Predictions of a model fitted to DFT for materials that may not exist (not first-principles results):

Calculations on neutral V_O in cubic quadruple perovskite CaMn₇O₁₂ (μ_O at the O-rich limit) with ML-r²SCAN yield an energy of formation of 3.3 eV.
With ML-r²SCAN+rVV10, we obtain for Hf₂TaSe₆ in P-31m, #162 a shear elastic modulus of 25 GPa.
With ML-r²SCAN, we obtain for the amorphous ZrO₂/FeRu interface (remark: a learned potential made the glass) an unrelaxed work of separation of 2.1 J/m^2.
With ML-r²SCAN with HSE06 band edges, we obtain for Cr_Cu in Y₃CuGeSe₇ in P6₃, #173 (remark: further charges may be stable) a charge-state transition level (+/0) referenced to the VBM of 1.5 eV.
Calculations on a Mn₃GaC contact on Si(100) with ML-r²SCAN with HSE06 band edges (remark: this method failed a lab check) yield an n-type SBH of 0.4 eV.
With ML-r²SCAN, we obtain for the (210) surface of Mn15Fe16Ag in Fm-3m a surface energy σ of 2.1 J/m^2.
Calculations on PdAuZn₄ in C2/m, #12 with ML-r²SCAN yield a shear elastic modulus of 31 GPa.
Calculations on the (110) W₃₁Cu surface in Fm-3m, #225 with ML-r²SCAN yield a surface energy σ of 3.5 J/m^2.
Calculations on TlBr₂ in I4₁/a, #88 with ML-r²SCAN and r²SCAN+rVV10 yield an ε(0) of 12.
Calculations on Ba0.5Sr0.5ZrO3/K0.5Ag0.5Ta0.5Nb0.5O3 on Ca0.5Pb0.5HfO3(001) with an ML model of a dielectric-dependent hybrid + SOC (remark: this method failed a lab check) yield a valence band offset of Ba₀.₅Sr₀.₅ZrO₃ with respect to K₀.₅Ag₀.₅Ta₀.₅Nb₀.₅O₃ of -0.7 eV.
With ML-r²SCAN+rVV10 with HSE06 band edges, we obtain for Li(110) deposited on antifluorite-structured Li₂O(111) an n-type SBH of 3.1 eV.
Calculations on cubic PbSe(111) on a rhombohedral NaYS₂(0001) substrate with ML-r²SCAN+rVV10 (remark: this method failed a lab check) yield an ideal work of separation (W_sep) of 0.8 J/m^2.
With ML-r²SCAN, we obtain for AgCo5Se8 in F-43m (remark: without LO-TO splitting) an ω_max(Γ) of 294 1/cm.
With ML-r²SCAN with HSE06 band edges, we obtain for Ni_Mg in BaMg(CO₃)₂ in R-3c, #167 (remark: further charges may be stable) a charge-state transition level (0/−) referenced to the VBM of 4.9 eV.
Calculations on Y₃ScTi₈O₂₄ in C2/m, #12 with ML-r²SCAN+rVV10 yield a bulk elastic modulus of 170 GPa.
Calculations on Ce4Pd3RhN4 in C2 with ML-r²SCAN yield an enthalpy of formation of -1.2 eV per atom.
With ML-r²SCAN, we obtain for CsKAs2F12 in P-42m an ε(0) of 4.4.
Calculations on glassy Al₀.₆₇Nb₀.₃₃O₁.₈₃ with ML-r²SCAN (remark: a learned potential made the glass) yield a static dielectric constant ε_0 of 13.
With ML-HSE06, we obtain for the (01-11) Ca₃ZnP₂O₉ surface in P-3m1, #164 (from the bulk band edges) a VBM depth below vacuum of 6.2 eV.
Calculations on ordered Zr₂.₅Ti₂.₅Pb₃ in Amm2, #38 with ML-r²SCAN yield an unscreened plasma frequency of 1.8 eV.
With ML-r²SCAN, we obtain for LaCo2Ni in R3m an enthalpy of formation of -0.1 eV per atom.
With ML-HSE06, we obtain for La on Ba's site in BaLa2Lu2O7 in P42/mnm (remark: further charges may be stable) a charge-state transition level (+/0) referenced to the VBM of 4.9 eV.
With ML-r²SCAN+rVV10, we obtain for amorphous Zr58La35Si7 oxynitride with 16% N (remark: a learned potential made the glass) an energy of formation ΔE_f of -3.3 eV per atom.
With ML-HSE06 + SOC, we obtain for the Cd₀.₄₃₇₅Mg₀.₅₆₂₅S₀.₉₃₇₅Se₀.₀₆₂₅–CdSSe (Se content 25%) heterointerface grown on GaSb(001) (remark: this method failed a lab check) a conduction band offset of CdS₀.₇₅Se₀.₂₅ with respect to Cd₀.₄₃₇₅Mg₀.₅₆₂₅S₀.₉₃₇₅Se₀.₀₆₂₅ of -0.7 eV.